Compound	Symmetry	Functional	Remark	ω_max(Γ) [1/cm]
Cr23C6	Fm-3m	ML-DFT-r2SCAN	without LO-TO splitting	586
GdBi2O4Cl	P4/mmm, tetragonal	ML-DFT-r2SCAN	without LO-TO splitting	534
C20H8Cl2N4O4	P2_1/c, monoclinic	ML-DFT-r2SCAN	without LO-TO splitting	3129
ZrPt3O8	Pc, monoclinic	ML-DFT-HSE06	without LO-TO splitting	756
GdAl6Co4O15	P6_3cm, hexagonal	ML-r2SCAN+U	without LO-TO splitting	818
CuGeO3 (copper germanate)	P2_1/m, monoclinic	ML-DFT-r2SCAN	without LO-TO splitting	829
Lu4O4S3	P2_1, monoclinic	ML-DFT-r2SCAN	without LO-TO splitting	631
NiSc2Cu9	P6_3/mmc, hexagonal	ML-DFT-r2SCAN	without LO-TO splitting	305
Ca5Pt2N4	Cmce, orthorhombic	ML-DFT-r2SCAN	without LO-TO splitting	701
BiAlO3	Pnma, orthorhombic	ML-DFT-HSE06	without LO-TO splitting	700
Ra5As2O2	P4/mmm	ML-DFT-r2SCAN	without LO-TO splitting	325
Cu2S (copper(I) sulfide)	Cmc2_1, orthorhombic	ML-r2SCANh	without LO-TO splitting	363
SrBi3Fe3SnO12	R3, rhombohedral	ML-r2SCAN+U	without LO-TO splitting	704
Ba5Sr5P4Se2S2	P4_2/m, tetragonal	ML-r2SCAN+rVV10	without LO-TO splitting	260
Ba2BiNbO6	Fm-3m, cubic	ML-DFT-r2SCAN	without LO-TO splitting	754
YSc5Sb6	C2/m, monoclinic	ML-DFT-r2SCAN	without LO-TO splitting	243
TlBa2RuO6	C2/m, monoclinic	ML-DFT-r2SCAN	without LO-TO splitting	704
kesterite-type Ag2ZnGeSe4	-	ML-DFT-r2SCAN	without LO-TO splitting	261
Y5Bi3O12	Im-3m, cubic	ML-DFT-r2SCAN	without LO-TO splitting	637
ThHf2N4	Cmcm	ML-DFT-r2SCAN	without LO-TO splitting	714
La3GaCrS7	P6_3, hexagonal	ML-r2SCAN+rVV10	without LO-TO splitting	390
Sr6Ca4Sn2Ge3Te8O12	Pnma, orthorhombic	ML-r2SCANh	without LO-TO splitting	802
L21 ZrCu2In	-	ML-DFT-r2SCAN	without LO-TO splitting	191
MgIn2SnN4	Pmn21	ML-DFT-r2SCAN	without LO-TO splitting	653
LiSrYSe3	Imm2, orthorhombic	ML-r2SCAN+rVV10	without LO-TO splitting	312
Rh2B3	P6_3/mmc, hexagonal	ML-DFT-r2SCAN	without LO-TO splitting	725
AgSnO(VO4)	C2/c, monoclinic	ML-DFT-r2SCAN	without LO-TO splitting	917
Bi3Al2Ga3O12	Ia-3d	ML-DFT-r2SCAN	without LO-TO splitting	745
Cs2Ba3ZrZnF12	C2/m	ML-DFT-r2SCAN	without LO-TO splitting	468
Ca2Al2InGa3O11	Cmc2_1, orthorhombic	ML-PBEsol+U	without LO-TO splitting	839
BaErCuS3	Cmcm, orthorhombic	ML-r2SCAN+rVV10	without LO-TO splitting	308
Bi2O2Se	I4/mmm	ML-DFT-r2SCAN	without LO-TO splitting	435